Surrogate-model predictions

Task: estimate the ML-predicted DFT-HSE06 result for the $\mathrm{V_{O}}$-$\mathrm{N_{i}}$ associate in m-ZrO$_2$.
Answer: E$_{bind}$ (energy cost of separating the pair) for Fermi level in the middle of the gap 2.09 eV

Task: estimate the ML-estimated DFT-HSE06 result for Mg on La's site next to S on O's site in hexagonal La2O3 [P-3m1].
Answer: E$_{bind}$ (energy cost of separating the pair) for $\mathrm{Mg_{La}}^{-}$ + $\mathrm{S_{O}}^{4+}$ -> ($\mathrm{Mg_{La}}$–$\mathrm{S_{O}}$)$^{3+}$ 2.18 eV

Task: estimate the ML-DFT-HSE06 result for the $\mathrm{Zr_{Ga}}$-$\mathrm{C_{i}}$ associate in wurtzite GaN.
Answer: E$_{bind}$ (energy cost of separating the pair) for $\mathrm{Zr_{Ga}}^{+}$ + $\mathrm{C_{i}}^{0}$ -> ($\mathrm{Zr_{Ga}}$–$\mathrm{C_{i}}$)$^{+}$ 0.54 eV

Q: What does ML-estimated DFT-HSE06 give for interstitial Cr next to interstitial N in diamond cubic Si [Fd-3m]?
A: The E$_{bind}$ (energy cost of separating the pair) for $\mathrm{Cr_{i}}^{+}$ + $\mathrm{N_{i}}^{-}$ -> ($\mathrm{Cr_{i}}$–$\mathrm{N_{i}}$)$^{0}$ is 1.89 eV.

Task: estimate the ML-DFT-HSE06 result for the $\mathrm{Br_{O}}$-$\mathrm{H_{i}}$ associate in tetragonal TiSrO$_3$ [I4/mcm].
Answer: E$_{bind}$ (energy cost of separating the pair) for $\mathrm{Br_{O}}^{3+}$ + $\mathrm{H_{i}}^{+}$ -> ($\mathrm{Br_{O}}$–$\mathrm{H_{i}}$)$^{4+}$ -0.09 eV

Q: What does ML-estimated DFT-HSE06 give for the $\mathrm{Ga_{Ge}}$-$\mathrm{Te_{Ge}}$ associate in α-Ge?
A: The E$_{bind}$ (energy cost of separating the pair) for neutral pair from neutral constituents is 1.58 eV.

Q: What does estimated DFT-HSE06 give for the $\mathrm{Al_{Ga}}$-$\mathrm{Re_{Ga}}$ associate in β-Ga$_2$O$_3$ [C2/m]?
A: The E$_{bind}$ (energy cost of separating the pair) for $\mathrm{Al_{Ga}}^{0}$ + $\mathrm{Re_{Ga}}^{3+}$ -> ($\mathrm{Al_{Ga}}$–$\mathrm{Re_{Ga}}$)$^{3+}$ is -0.09 eV.

Q: What does surrogate DFT-HSE06 give for C on O's site next to interstitial Ni in Si2N2O [Cmc21]?
A: The E$_{bind}$ (energy cost of separating the pair) for neutral pair from neutral constituents is 1.81 eV.

Task: estimate the ML-estimated DFT-HSE06 result for the $\mathrm{Cu_{i}}$-$\mathrm{K_{i}}$ associate in α-Al$_2$O$_3$.
Answer: E$_{bind}$ (energy cost of separating the pair) for neutral pair from neutral constituents 2.57 eV

Q: What does ML-predicted DFT-HSE06 give for the $\mathrm{As_{Si}}$-$\mathrm{Mg_{Si}}$ associate in 4H-SiC?
A: The E$_{bind}$ (energy cost of separating the pair) for $\mathrm{As_{Si}}^{+}$ + $\mathrm{Mg_{Si}}^{2-}$ -> ($\mathrm{As_{Si}}$–$\mathrm{Mg_{Si}}$)$^{-}$ is 0.9 eV.

Q: What does ML-DFT-HSE06 give for Al on Sc's site next to S on O's site in cubic Sc2O3 [Ia-3]?
A: The E$_{bind}$ (energy cost of separating the pair) for $\mathrm{Al_{Sc}}^{0}$ + $\mathrm{S_{O}}^{4+}$ -> ($\mathrm{Al_{Sc}}$–$\mathrm{S_{O}}$)$^{4+}$ is 1.61 eV.

Q: What does ML-predicted DFT-HSE06 give for Ag on Cd's site next to P on Te's site in zinc-blende CdTe [F-43m]?
A: The E$_{bind}$ (energy cost of separating the pair) for neutral pair from neutral constituents is 0.69 eV.

Q: What does ML-DFT-HSE06 give for a pair made of F at an interstitial site and vanadium at an interstitial site in baddeleyite-type HfO$_2$?
A: The E$_{bind}$ (energy cost of separating the pair) for Fermi level in the middle of the gap is 0.83 eV.

Task: estimate the ML-DFT-HSE06 result for the $\mathrm{Ga_{Mo}}$-$\mathrm{Re_{Mo}}$ associate in 2H-MoS$_2$.
Answer: E$_{bind}$ (energy cost of separating the pair) for $\mathrm{Ga_{Mo}}^{2-}$ + $\mathrm{Re_{Mo}}^{+}$ -> ($\mathrm{Ga_{Mo}}$–$\mathrm{Re_{Mo}}$)$^{-}$ 0.89 eV

Task: estimate the ML-estimated DFT-HSE06 result for the $\mathrm{In_{Ga}}$-$\mathrm{N_{i}}$ associate in zincblende GaP.
Answer: E$_{bind}$ (energy cost of separating the pair) for $\mathrm{In_{Ga}}^{0}$ + $\mathrm{N_{i}}^{0}$ -> ($\mathrm{In_{Ga}}$–$\mathrm{N_{i}}$)$^{0}$ 0.07 eV

Task: estimate the ML-estimated DFT-HSE06 result for the $\mathrm{Se_{Si}}$-$\mathrm{Sn_{Si}}$ associate in zincblende Si$_{0.5}$Ge$_{0.5}$ (an ordered alloy).
Answer: E$_{bind}$ (energy cost of separating the pair) for neutral pair from neutral constituents 0.1 eV

Task: estimate the ML-predicted DFT-HSE06 result for the $\mathrm{As_{Sn}}$-$\mathrm{Se_{O}}$ associate in rutile SnO$_2$.
Answer: E$_{bind}$ (energy cost of separating the pair) for $\mathrm{As_{Sn}}^{+}$ + $\mathrm{Se_{O}}^{2+}$ -> ($\mathrm{As_{Sn}}$–$\mathrm{Se_{O}}$)$^{3+}$ -0.04 eV

Task: estimate the ML-estimated DFT-HSE06 result for the $\mathrm{Y_{B}}$-$\mathrm{Y_{B}}$ associate in hexagonal BN.
Answer: E$_{bind}$ (energy cost of separating the pair) for $\mathrm{Y_{B}}^{0}$ + $\mathrm{Y_{B}}^{0}$ -> ($\mathrm{Y_{B}}$–$\mathrm{Y_{B}}$)$^{0}$ 0.46 eV

Q: What does ML-predicted DFT-HSE06 give for the $\mathrm{Mg_{Zn}}$-$\mathrm{S_{Zn}}$ associate in zincblende ZnS?
A: The E$_{bind}$ (energy cost of separating the pair) for $\mathrm{Mg_{Zn}}^{0}$ + $\mathrm{S_{Zn}}^{+}$ -> ($\mathrm{Mg_{Zn}}$–$\mathrm{S_{Zn}}$)$^{+}$ is 0.23 eV.

Task: estimate the estimated DFT-HSE06 result for the $\mathrm{Y_{Zr}}$-$\mathrm{V_{Hf}}$ associate in ordered Hf$_{0.5}$Zr$_{0.5}$O$_2$ [Pc] (an ordered alloy).
Answer: E$_{bind}$ (energy cost of separating the pair) for $\mathrm{Y_{Zr}}^{0}$ + $\mathrm{V_{Hf}}^{0}$ -> ($\mathrm{Y_{Zr}}$–$\mathrm{V_{Hf}}$)$^{0}$ 0.95 eV

Task: estimate the ML-estimated DFT-HSE06 result for the $\mathrm{Ge_{Si}}$-$\mathrm{S_{N}}$ associate in beta-Si$_3$N$_4$.
Answer: E$_{bind}$ (energy cost of separating the pair) for $\mathrm{Ge_{Si}}^{0}$ + $\mathrm{S_{N}}^{+}$ -> ($\mathrm{Ge_{Si}}$–$\mathrm{S_{N}}$)$^{+}$ 0.13 eV

Q: What does ML-DFT-HSE06 give for the $\mathrm{O_{N}}$-$\mathrm{C_{i}}$ associate in wurtzite AlN?
A: The E$_{bind}$ (energy cost of separating the pair) for Fermi level at the valence band maximum is -2.75 eV.

Q: What does surrogate DFT-HSE06 give for the $\mathrm{Ca_{Ti}}$-$\mathrm{Ge_{Ti}}$ associate in rutile TiO$_2$?
A: The E$_{bind}$ (energy cost of separating the pair) for $\mathrm{Ca_{Ti}}^{0}$ + $\mathrm{Ge_{Ti}}^{0}$ -> ($\mathrm{Ca_{Ti}}$–$\mathrm{Ge_{Ti}}$)$^{0}$ is 0.23 eV.

Task: estimate the ML-predicted DFT-HSE06 result for the $\mathrm{Be_{B}}$-$\mathrm{Zr_{B}}$ associate in cubic BAs [F$\bar{4}$3m].
Answer: E$_{bind}$ (energy cost of separating the pair) for neutral pair from neutral constituents 2.33 eV